At the ML-DFT-r2SCAN level, ScBe4C2N (Cmm2) shows an electronic part of the relative permittivity (ε_el) of 8.02.

At the ML-DFT-HSE06 level, Sb13Bi11O24Se12 (Amm2) shows a formation energy of -0.91 eV/atom.

At the ML-DFT-r2SCAN level, Si0.54Al0.32La0.14O1.24N0.35 glass (remark: a learned potential made the glass) shows a formation energy of -2.65 eV/atom.

At the ML-DFT-r2SCAN level, a (131) slab of Ba2PdZn5 (Cmcm) shows a surface energy σ of 0.66 J m-2.

According to ML-DFT-r2SCAN, a (010) slab of FeNi14Rh (Amm2) has an E_vac − E_F of 4.68 eV.

At the ML-HSE06 + SOC level, the In0.5Ga0.5Sb/MgS0.25Te0.75 interface, strained to GaAs (110) (remark: this method failed a lab check) shows a conduction band offset of the second layer with respect to the first layer of 0.48 eV.

At the ML-DFT-r2SCAN level, Cs4Cu3F10 (C2) (at 300 K) shows a lattice thermal conductivity κ_pure of isotopically pure material of 0.74 W m⁻¹ K⁻¹.

At the ML-DFT-r2SCAN level, the (001) surface of Sc2AgGa3 (P4/mmm) shows an E_vac − E_F of 4.11 eV.

At the ML-DFT-HSE06 level, SrNi2O3 (P4/mmm) shows a predicted band gap of 2.55 eV.

According to ML-DFT-r2SCAN, LiTlMgF6 (P42nm) has a bulk modulus B_0 of 70 GPa.

At the ML-HSE06 + SOC level, the In0.5Al0.3125Ga0.1875As/Cd0.375Mg0.625S0.125Se0.875 interface, strained to InP (001) (remark: this method failed a lab check) shows a valence band offset of the first layer with respect to the second layer of 1.27 eV.

According to ML-DFT-r2SCAN, Y2Ni3Al (R-3m) has a shear elastic modulus of 46.8 GPa.